At the ML-r2SCAN+rVV10 with HSE06 band edges level, P63/mmc Pt2B(10-10) on C2/c Lu2SiO5(11-1) (remark: this method failed a lab check) shows a barrier height Φ_Bn of 3.0 eV. According to ML-DFT-r2SCAN, triclinic V3Ca3Sb2AsO18 (P-1) (remark: without LO-TO splitting) has a top zone-centre optical mode of 939 cm⁻¹. At the ML-DFT-r2SCAN level, tetragonal TiCu2Tl2S4 (P4_2/mcm) shows a conduction-band effective mass of 0.9 m_e. At the ML-DFT-r2SCAN level, amorphous As53Ta43Y4 oxynitride with 31% N (remark: a learned potential made the glass) shows a per-atom formation energy of -1.9 eV/atom. According to ML-DFT-r2SCAN, glassy Ba0.58Si0.2Hf0.15Ti0.07O1.42 (remark: a learned potential made the glass) has a static k value of 14. At the ML-r2SCAN+U level, monoclinic FePbO2Cl (C2/m) shows an effective mass of holes of 2.4 m_e. At the ML-DFT-r2SCAN level, the neutral Hg vacancy in orthorhombic HgSc3S (Pnma) (Hg-rich growth conditions) shows a formation enthalpy of 2.7 eV. At the ML model of the study of a defect (r2SCAN+rVV10, against HSE06's band edges) level, interstitial K in orthorhombic TeSiAs (Imm2) (remark: further charges may be stable) shows a ΔE_f of the defect at midgap under optimal growth conditions for its formation of 2.1 eV. According to ML-r2SCAN+rVV10 with HSE06 band edges, a film of RuAl(110) on LiGaO2(010) has a barrier height Φ_Bn of 1.4 eV. At the ML-DFT-HSE06 level, tetragonal Sn2FrCl5(102) surface (I4/mcm) (from the bulk band edges) shows a valence band maximum below the vacuum level of 6.6 eV. According to ML-r2SCAN+rVV10, amorphous In56Sn17Ga14Mg13 oxide (remark: a learned potential made the glass) has an energy of formation ΔE_f of -1.9 eV/atom. According to an ML model of a dielectric-dependent hybrid with spin–orbit coupling, β-AlIn0.25Ga0.75O3/β-Al0.75In0.5Ga0.75O3 on β-AlIn0.25Ga0.75O3(−201) (remark: this method failed a lab check) has a barrier height for holes going from β-AlIn0.25Ga0.75O3 to β-Al0.75In0.5Ga0.75O3 of -0.4 eV. According to ML-DFT-r2SCAN, monoclinic ScAu2Rb3O6 (C2/m) has an effective mass of holes of 2.4 m_e. At the ML-r2SCAN+rVV10 with HSE06 band edges level, Na(110) on ScPO4(100) (zircon structure) shows a barrier height Φ_Bn of 1.1 eV. At the ML-DFT-r2SCAN level, monoclinic Ta2SnO6 (C2/m) (T = 300 K) shows a monoisotopic lattice thermal conductivity of 2.5 W/m-K. According to ML-r2SCAN+rVV10, a film of Ag(001) on Pt2Si(112) (remark: this method failed a lab check) has a work of separation of 2.4 J m-2.